Estimated by a model fitted to DFT

Compound; Theory; Remark; Work of separation [J/m²]
P4/mbm Mo3B2(201) on I41/amd Sn(101); surrogate r2SCAN+rVV10; -; 2.38
TiIr₃ (110)/Hf₃Ge₂ (100) interface; surrogate r2SCAN+rVV10; -; 5.35
YSi (001)/TiRe (110) interface; surrogate r2SCAN+rVV10; -; 3.18
Pm-3m TiRe(100) on P4132 Nb3Al2C(100); surrogate r2SCAN+rVV10; -; 6
BaAg₅ (101̄0)/BaSiO₃ (001) interface; surrogate r2SCAN+rVV10; this method failed a lab check: work of separation; 0.99
Im-3m Fe(100) on P63/mcm Hf5Ge3(10-10); surrogate r2SCAN+rVV10; -; 3.93
Co₃O₄ (111)/K₃P (101̄0) interface; surrogate r2SCAN+rVV10; -; 1.83
V₃B₄ (001)/SrPd₂ (100) interface; surrogate r2SCAN+rVV10; -; 3.06